Estimated by a model fitted to DFT

formula	space group	case	method	remark	result
wurtzite AlN	-	Zn on the Al sublattice with an interstitial Cr atom as its nearest neighbour	estimated HSE06	-	pair binding energy at total charge +2 1.74 eV
monoclinic ZrO2	-	strontium in place of one zirconium atom beside carbon on the zirconium site	ML-estimated HSE06	shallow levels aren't counted	CBM-referenced depth of ε(+1/0) 4.56 eV
β-Ga2O3	-	Ta_Ga-Ti_Ga pair	ML-predicted HSE06	-	binding energy in the neutral charge state 0.08 eV
Cu2O	Pn-3m	Sr migration by the interstitial mechanism, cuprite, charge +2	estimated HSE06	-	rate-limiting migration barrier 0.4 eV
α-quartz SiO2	-	nearest-neighbour pair of a single Li interstitial and a single O vacancy	surrogate HSE06	-	association energy for v_O(0) + Li_i(+1) → v_O–Li_i(+1) -0.11 eV
germanium	-	nearest-neighbour pair of an extra Li atom between lattice sites and the Cr_i defect	surrogate HSE06	-	binding energy (positive if they attract) (Fermi level at the valence band's top) -0.09 eV
cubic Y2O3	Ia-3	first-neighbour pair formed by an interstitial Ni atom and a single Zn atom replacing Y	estimated HSE06	-	binding energy for Zn_Y(-1) + Ni_i(0) → Zn_Y–Ni_i(-1) 0.88 eV
anatase TiO2	-	vacancy of Ti next to interstitial Li	ML-HSE06	shallow levels aren't counted	+1/-3 level relative to the VBM 1.71 eV
θ-Al2O3	C2/m	Si on the O sublattice directly beside one Na atom in an interstitial position	ML-HSE06	-	energy lowering upon pairing, Si_O(+4) + Na_i(+1) → Si_O–Na_i(+5) -1.44 eV
CaF2	Fm-3m	substitutional Se on the F sublattice diffusing with a F vacancy carrying total charge -2, fluorite-type	surrogate r2SCAN	-	activation energy for migration 2.83 eV
periclase (MgO)	-	Na on Mg's site next to Te on O's site	ML-HSE06	shallow levels aren't counted	+4/+3 level, VBM-referenced 0.22 eV
cassiterite (SnO2)	-	F on O's site next to P on O's site	ML-HSE06	-	E_B (neutral) 1.37 eV
monoclinic HfO2	P21/c	Ba on Hf's site next to interstitial O	estimated HSE06	-	association energy for Ba_Hf(-2) + O_i(0) → Ba_Hf–O_i(-2) 0.97 eV
MoS2	P63/mmc	diffusing F interstitials [+1], bulk 2H	ML-estimated r2SCAN	-	migration barrier 1.27 eV
rutile GeO2	-	nearest-neighbour configuration of substitutional Si on the Ge site and Na occupying one Ge site	ML-HSE06	shallow levels aren't counted	transition level for -2/-3 relative to the VBM 1.84 eV
wurtzite ZnO	-	Mo on Zn's site next to Mo on Zn's site	estimated HSE06	-	fixed-charge binding energy (q = +5) -2.22 eV